Estimated by a model fitted to DFT

When the H–Mn complex (H$_{\mathrm{i}}$–Mn$_{\mathrm{i}}$) in alpha-Al$_{2}$O$_{3}$ is calculated with surrogate HSE06, the binding energy of the complex for H$_{\mathrm{i}}^{+}$ + Mn$_{\mathrm{i}}^{2+}$ -> (H$_{\mathrm{i}}$-Mn$_{\mathrm{i}}$)$^{3+}$ (energy released on pairing) is -0.52 eV.
We ran surrogate HSE06 on interstitial W diffusion in bixbyite In$_{2}$O$_{3}$ (Ia$\bar{3}$) (charge state +6) and found that its migration barrier is 1.73 eV.
When the Re–Cu complex (Re$_{\mathrm{Hf}}$–Cu$_{\mathrm{i}}$) in monoclinic HfO$_{2}$ is calculated with ML-HSE06, the binding energy of the complex for Re$_{\mathrm{Hf}}^{2+}$ + Cu$_{\mathrm{i}}^{2+}$ -> (Re$_{\mathrm{Hf}}$-Cu$_{\mathrm{i}}$)$^{4+}$ (energy released on pairing) is -0.58 eV.
When the Li–Sc complex (Li$_{\mathrm{Zn}}$–Sc$_{\mathrm{In}}$) in Ga1 In1 O4 Zn1 (P2/m) (atomically ordered alloy) is calculated with surrogate HSE06 (remark: shallow levels aren't counted), the transition level ε(0/-) measured from the VBM is 0.61 eV.
We ran estimated HSE06 on the P–Ni complex (P$_{\mathrm{Ti}}$–Ni$_{\mathrm{i}}$) in antiferrodistortive SrTiO$_{3}$ and found that its binding energy of the complex for neutral defects (energy released on pairing) is 0.46 eV.
When the Na–F complex (Na$_{\mathrm{B}}$–F$_{\mathrm{i}}$) in B1 N1 (F$\bar{4}$3m) is calculated with estimated HSE06 (remark: shallow levels aren't counted), the transition level ε(2-/3-) measured from the VBM is 3.46 eV.
We ran ML-r²SCAN on Sr migration by the vacancy mechanism in SiC (P63mc) (4H, on C's site, paired with a vacancy of C, charge -4) and found that its migration barrier is 4.46 eV.
When W on In's site next to interstitial F in zinc-blende InP (F-43m) is calculated with estimated HSE06, the binding energy of the complex for W$_{\mathrm{In}}^{+}$ + F$_{\mathrm{i}}^{-}$ -> (W$_{\mathrm{In}}$-F$_{\mathrm{i}}$)$^{0}$ (energy released on pairing) is 0.61 eV.
When K on Ca's site next to Sn on Ca's site in CaF2 (Fm-3m) is calculated with estimated HSE06 (remark: shallow levels aren't counted), the transition level ε(+/-) measured from the VBM is 5.67 eV.
We ran ML-estimated r²SCAN on V$_{\mathrm{Zr}}$-mediated Cd$_{\mathrm{Zr}}$ diffusion in tetragonal ZrO$_{2}$ (P4$_{2}$/nmc) (charge state -6) and found that its migration barrier is 2.64 eV.
We ran ML-HSE06 on the vacancy–O complex (V$_{\mathrm{Ge}}$–O$_{\mathrm{i}}$) in rutile GeO$_{2}$ (P4$_{2}$/mnm) and found that its binding energy of the complex for V$_{\mathrm{Ge}}^{4-}$ + O$_{\mathrm{i}}^{0}$ -> (V$_{\mathrm{Ge}}$-O$_{\mathrm{i}}$)$^{4-}$ (energy released on pairing) is 1.1 eV.
We ran ML-HSE06 on a pair made of Cl replacing As and an interstitial vanadium atom in zinc-blende GaAs (F$\bar{4}$3m) (remark: shallow levels aren't counted) and found that its transition level ε(3+/2+) measured from the VBM is 0.35 eV.